Estimates for ideal, clean interfaces

At the ML-predicted r²SCAN+rVV10 level, a cubic ScPd3(111)/hexagonal Ru(10-11) junction shows a work of interfacial separation of 4.35 J/m2. At the ML-predicted r²SCAN+rVV10 level, a tetragonal FePd(001)/tetragonal Bi2O2Te(101) junction (remark: this method failed a lab check: work of separation) shows a work of interfacial separation of 2.23 J/m2.